All values below are estimates from a machine-learned model of what the named method would give, not calculations or measurements. Some random noise has been added.

Question: For SiGe (F-43m) with a single Au atom replacing Ge sitting right next to interstitial N, what is the pair binding energy (neutral charge states, negative if unbound) in ML-HSE06? Answer: 1.2 eV.
[ML-HSE06] The defect-defect binding energy for the nearest-neighbour configuration of substitutional Ca and a single Nb atom replacing Si in silicon (remark: all defects neutral) is 3.4 eV.
Density functional theory with ML-HSE06 puts the total complex binding energy (summed formation energies of the neutral constituents minus that of the neutral cluster) for the Al2NV complex in silicon at about 4.4 eV.
[ML-HSE06] The binding energy (separated minus paired, all defects neutral) for Ga at a site normally held by Si and the Mn_i defect on neighbouring sites in SiGe (F-43m) is about 1.45 eV.
